Estimated by a model fitted to DFT

[ML-estimated HSE06] ordered Hf0.5Zr0.5O2 (Pc), In–Si complex (In_Hf–Si_Zr), atomically ordered alloy (remark: shallow levels aren't counted): (0/1+) level relative to the valence band maximum = 0.68 eV
[estimated HSE06] low quartz (SiO2), P–K complex (P_Si–K_i) (remark: shallow levels aren't counted): (0/2+) level relative to the valence band maximum = 4.36 eV